Estimates, from a fitted model

Rb2SeBr6 (No. 225)? ML-estimated bulk modulus K is 16 gigapascals. Sn4SeI6 (No. 12)? ML-estimated fundamental band gap is 1.90 eV. KReS4? ML-estimated temperature of fusion is 825 K. Mg3Ag? ML-estimated total thermal conductivity is 80 W/(m K).